These calculated values have been blurred a little, so none is exact

At the approximate HSE06 level, Hf-site Ca neighboring Hf-site Nb in monoclinic hafnia (P2_1/c) (remark: the host may rearrange around Ca_Hf–Nb_Hf(+1); the host may rearrange around Ca_Hf(0)) shows a binding energy (Ca_Hf^{0} + Nb_Hf^{+} -> (Ca_Hf-Nb_Hf)^{+}, positive if bound) of 0.12 eV.

According to approximate HSE06, O-site C neighboring Ga-site Sn in beta-gallium(III) oxide (C2/m) has a binding energy (E_F = E_v + E_g/2, positive if bound) of -0.46 eV.

According to approximate HSE06, Al-site Hf neighboring Al-site Hf in theta-aluminum oxide (C2/m) has a binding energy (neutral defects, positive if bound) of 1.01 eV.

According to approximate HSE06, Si-site vanadium neighboring an interstitial H atom in 4H-silicon carbide has a binding energy (vanadium_Si^{-} + H_i^{-} -> (vanadium_Si-H_i)^{2-}, positive if bound) of 0.22 eV.

According to approximate HSE06, N-site C neighboring Si-site Mg in beta-silicon nitride (remark: C_N–Mg_Si can rearrange into a lower defect) has a binding energy (neutral defects, positive if bound) of 1.85 eV.

According to approximate HSE06, a vacancy of O next to interstitial H in tetragonal SrTiO3 (I4/mcm) (remark: sensitive to the host's soft mode; the perfect host can distort, which the reference lacks) has a binding energy (E_F = E_v + E_g/2, positive if bound) of -0.08 eV.

At the approximate HSE06 level, O-site N neighboring a vacant O site in C-type yttria shows a binding energy (N_O^{0} + Vac_O^{2+} -> (N_O-Vac_O)^{2+}, positive if bound) of 0.04 eV.

At the approximate HSE06 level, O-site N neighboring O-site N in anatase (titanium dioxide) (remark: a level of N_O–N_O may be missing) shows a binding energy (N_O^{-} + N_O^{-} -> (N_O-N_O)^{2-}, positive if bound) of -0.67 eV.

According to approximate HSE06, substitutional O neighboring a single vacancy in diamond (carbon) has a binding energy (p-type limit, E_F = E_v, positive if bound) of 4.04 eV.

According to approximate HSE06, a vacant W site neighboring an interstitial H atom in 2H-tungsten disulfide (P6_3/mmc) has a binding energy (Vac_W^{2-} + H_i^{+} -> (Vac_W-H_i)^{-}, positive if bound) of 2.09 eV.

At the approximate HSE06 level, an interstitial H atom neighboring a N self-interstitial in wurtzite gallium nitride (P6_3mc) shows a binding energy (neutral defects, positive if bound) of 2.84 eV.

At the approximate HSE06 level, Mg-site Ti neighboring an interstitial H atom in periclase (magnesium oxide) shows a binding energy (Ti_Mg^{2+} + H_i^{+} -> (Ti_Mg-H_i)^{3+}, positive if bound) of -0.78 eV.